ML-r2SCAN+rVV10 predicts that amorphous Ge24Si27Se49 (remark: a learned potential made the glass) has an elastic modulus (E) of 29.4 GPa.

ML-r2SCAN+rVV10 predicts that a-(Si0.78Hf0.22)O2 (remark: a learned potential made the glass) has an elastic modulus (E) of 70 GPa.

ML-r2SCAN+rVV10 gives amorphous Pb79Hf21 oxide (remark: a learned potential made the glass) an elastic modulus (E) of 39.5 GPa.

ML-r2SCAN+rVV10 gives a-Hf24Zr7.3Ti2O66.7 (remark: a learned potential made the glass) an elastic modulus (E) of 147 GPa.

ML-r2SCAN+rVV10 gives a-Al-Si-Zr-O (cation ratio Al:Si:Zr = 71:22:7) (remark: a learned potential made the glass) an elastic modulus (E) of 131 GPa.

ML-r2SCAN+rVV10 gives amorphous As7Te93 (remark: a learned potential made the glass) an elastic modulus (E) of 18.9 GPa.

ML-r2SCAN+rVV10 gives amorphous aluminum-tellurium-selenium (21 at.% Al, 40 at.% Te and 39 at.% Se) (remark: a learned potential made the glass) an elastic modulus (E) of 21.8 GPa.

ML-r2SCAN+rVV10 gives amorphous As38Sb8S54 (remark: a learned potential made the glass) an elastic modulus (E) of 16.2 GPa.

ML-r2SCAN+rVV10 gives a-Si-P-O (cation ratio Si:P = 66:34) (remark: a learned potential made the glass) an elastic modulus (E) of 60 GPa.

ML-r2SCAN+rVV10 gives amorphous bismuth-germanium-selenium (49 at.% Bi, 27 at.% Ge and 24 at.% Se) (remark: a learned potential made the glass) an elastic modulus (E) of 30.8 GPa.

ML-r2SCAN+rVV10 predicts that a-In-Sn-Ge-O (cation ratio In:Sn:Ge = 56:30:14) (remark: a learned potential made the glass) has an elastic modulus (E) of 109 GPa.

ML-r2SCAN+rVV10 predicts that a-Hf-Mg-O (cation ratio Hf:Mg = 61:39) (remark: a learned potential made the glass) has an elastic modulus (E) of 144 GPa.

ML-DFT (r2SCAN) predicts that cobalt-iron-zirconium amorphous alloy (48 at.% Co, 41 at.% Fe and 11 at.% Zr) (remark: a learned potential made the glass; the modulus is about 15% above a fully relaxed glass's) has an elastic modulus (E) of 144 GPa.

ML-r2SCAN+rVV10 predicts that a-Bi21.4Y21.4O42.9N14.3 (remark: a learned potential made the glass) has an elastic modulus (E) of 68 GPa.

ML-r2SCAN+rVV10 gives amorphous Si60Sr21Ge19 oxide (remark: a learned potential made the glass) an elastic modulus (E) of 61 GPa.

ML-DFT (r2SCAN) predicts that iron-chromium-boron amorphous alloy (61 at.% Fe, 13 at.% Cr and 26 at.% B) (remark: a learned potential made the glass; the modulus is about 15% above a fully relaxed glass's) has an elastic modulus (E) of 185 GPa.